Crystal & Symmetry & Theory & CIELAB lightness L* \\
\hline
YHo$_{2}$ErLu$_{2}$C$_{6}$ & #25 & ML-DFT-r2SCAN & 67.5 \\